# Surrogate-model predictions for known or invented materials (not calculations)

With ML-r2SCAN, we obtain for Sr2ZnGe2SeS6 (P-421m) a predicted least direct gap slope with log volume of -1.20 eV.
Calculations on Be3PN (Pm-3m) with ML-r2SCAN+rVV10 yield a predicted least direct gap slope with log volume of -0.11 eV.
With ML-r2SCAN, we obtain for GdNi2BiO5 (P1) a predicted least direct gap slope with log volume of 2.20 eV.
Calculations on SrIn2Se2S2 (Cc) with ML-r2SCAN+rVV10 yield a predicted least direct gap slope with log volume of -0.95 eV.